Neural-network predictions for materials that may not exist (not calculations).

Calculations on a-Si14Ta15W71 with ML-r²SCAN (remark: a learned potential made the glass) yield a formation energy of 0.2 eV/atom.